Calculated results with some random noise added

monoclinic HfO$_2$, Mg on the Hf site adjacent to Li in an interstitial position
functional: approximate HSE06
remark: at or just beyond a band edge in HSE06
(−/2−) defect level above the top of the valence band: 5.93 eV